Learned estimates of DFT results (not simulated directly)

Calculations on Zr10Ge7 in C2/m with ML-DFT (r2SCAN) yield an electrical resistivity at 300 K of 83 uOhm cm.
With ML-DFT (r2SCAN), we obtain for the a-SiO2/a-HfO2 heterostructure with a ternary oxide interlayer of 75 cation% V and 25 cation% Sn (remark: a learned potential made the glass; this method failed a lab check; the HfO2 is largely crystalline) a Vth shift of -0.178 V.
With ML-r2SCAN+rVV10, we obtain for Al35.7Ta3.1O61.2 glass (remark: a learned potential made the glass) a gravimetric density of 3.80 g/cm3.
With ML-DFT (r2SCAN), we obtain for a dilute Sn solute in Ag in Fm-3m an enthalpy of dissolution of the solute from its elemental form of 0.04 eV.
Calculations on Mg6FeSb3PRu3 in P-43m with ML-DFT (r2SCAN) yield an E_form of -0.29 eV atom⁻¹.
With an ML model of a dielectric-dependent hybrid + SOC, we obtain for the β-Ga2O3/β-AlxIn1−xGaO3 (x = 0.5) heterojunction, coherently strained to (−201)-oriented β-Ga2O3 (remark: this method failed a lab check) a VBO (first layer relative to the second layer) of -0.41 eV.
With ML-r2SCAN+rVV10, we obtain for SnAuYTe3 in Pnma a shear modulus μ of 19.2 GPa.
With ML-DFT (r2SCAN), we obtain for crystalline TaZrN2 deposited on a-HfO2 (remark: a learned potential made the glass; this method failed a lab check) a metal gate effective work function of 4.29 eV.
Calculations on MgCaO2 in P2/m with ML-r2SCAN, without spin-orbit coupling, over all directions yield an electron band mass of 0.47 mₑ.
With ML-r2SCAN with HSE06's shift, we obtain for amorphous Sb59Ge10Se31 (remark: a learned potential made the glass; this method failed a lab check) a predicted optical band gap Eg from the Tauc plot of 0.35 eV.
Calculations on W3Cr deposited on a-Al2O3, interfacial oxygen 2 nm⁻² with ML-DFT (r2SCAN) (remark: a learned potential made the glass) yield a work per unit area to separate the interface without relaxation of 2.18 J/m2.
With ML-RPBE, we obtain for the (110) facet of Sc3V in Fm-3m a DFT (RPBE) adsorption energy for H* of -0.95 eV.
Calculations on a neutral O vacancy defect in Bi2BeO4 in Fd-3m (O-rich) with ML-r2SCAN+U yield an E_form of 2.98 eV.
With ML-r2SCAN+rVV10, we obtain for monolayer SnSe on Sb(0001) an energy per unit area to separate the interface into unrelaxed slabs of 0.37 J/m2.
With ML-r2SCAN+rVV10 with HSE06 band edges, we obtain for Pt(100) (Fm-3m) on a Lu2SiO5(11-1) (C2/c) substrate (remark: this method failed a lab check) a φBn of 3.53 eV.
Calculations on the (11-1) facet of RhCd2K3O6 in C2/m with ML-DFT (r2SCAN) yield a work function of 3.34 eV.
With ML-DFT (r2SCAN), we obtain for the (01-12) facet of Ga6RuCa2 in P-3m1 a work function of 3.65 eV.
With ML-DFT (r2SCAN), we obtain for the AlSb(001)/VNi3 interface a γ_int of 0.63 J/m2.
With ML-r2SCAN+rVV10, we obtain for bilayer HfTe (remark: this method failed a lab check) an ideal work of separation of 0.505 J/m2.
Calculations on antimony-selenium-sulfur glass (30 at.% Sb, 48 at.% Se and 22 at.% S) with ML-r2SCAN+rVV10 (remark: a learned potential made the glass) yield a gravimetric density of 4.66 g/cm3.
With ML-DFT (r2SCAN), we obtain for Sc3In3Ga3Ag4Sn in Cmmm a Drude plasma energy ħΩ_p of 4.28 eV.
Calculations on Ca8TiFe6IrO24 in P4/m with ML-hybrid DFT (HSE06) yield a predicted E_gap of 0.14 eV.
Calculations on amorphous Sb13Te87 with ML-r2SCAN+D3 (remark: a learned potential made the glass) yield a per-atom formation energy of 0.08 eV atom⁻¹.
With ML-hybrid DFT (HSE06), we obtain for the (001) surface of ZnSnP2 in I-42d (from the bulk band edges) an E_vac − E_VBM of 5.56 eV.